Rough figures, taken from calculations and perturbed at random.

Turning to Sn on In's site next to a vacancy of Ga in InGaZnO4 (P2/m, an ordered alloy) (remark: v_Ga can rearrange into a lower defect), the approximate HSE06 complex binding energy for Sn_In^{•} + Va_Ga′′′ ⇌ (Sn_In-Va_Ga)′′ (energy cost of separating the pair) amounts to about 1.17 eV.
In approximate r2SCAN+rVV10 with HSE06 band edges, the conduction band step from the substrate to the film associated with the BeO(10-10)/LaCuO2(01-12) interface is 3.32 eV.
Checked the approximate r²SCAN E(+3/0) - E_VBM for Hf on La's site next to N on O's site in hexagonal La2O3 (P-3m1) and got 0.95 eV.
Our approximate HSE06 estimate of the complex binding energy for neutral pair from neutral constituents (energy cost of separating the pair) for Zn on Cu's site next to Zn on Cu's site in Cu2O (Pn-3m) is 0.6 eV.
Q: What is the approximate r²SCAN upper bound on the 3D migration barrier for the In–vacancy pair moving on the Zn sublattice in wurtzite ZnO (P63mc, q = -1)? A: 0.9 eV.
For reference, the approximate r2SCAN+rVV10 unrelaxed interfacial cleavage energy for the ZrSiSe–1L-h-BN interface is 0.03 J/m2.
If approximate HSE06 with spin–orbit coupling is used for the interface of Ge with Ge0.4375Si0.5625, coherently strained to (001)-oriented Si, the resulting valence band step from the second layer to the first layer is 0.9 eV.
If you need the conduction band step from the bottom layer to the top layer for Mo0.75W0.25Te2 on WTeSe, approximate r2SCAN+rVV10 with HSE06 band edges gives about -0.07 eV.
For germanium substituted for gallium or indium at the interface between In0.25Ga0.75As and the GaAs(001) substrate (1.56×10¹⁴ per cm²), approximate r²SCAN gives the segregation energy from bulk GaAs as -0.10 eV.
In the approximate r2SCAN (VASP, unrelaxed) description of As for Si in plane 2 (site 7, with 2 Ti and 4 Si as neighbours) at a contact of amorphous Ti0.50Si0.50 on Si, wide sample 1, the energy change on segregation from the bulk is about -0.3 eV.
If approximate r²SCAN is used for the Ni–vacancy pair moving on the Ag sublattice in fcc Ag (Fm-3m), the resulting energy of the highest-lying transition state in which the impurity atom moves is 1.03 eV.
With the approximate r²SCAN functional, the E(−2/−3) - E_VBM for Va_Zn–Na_Zn in wurtzite ZnO works out to about 1.05 eV.
Going by approximate r²SCAN, the E(−1/−2) - E_VBM for Hf_Al–Ca_Al in α-Al2O3 should be 7.1 eV.
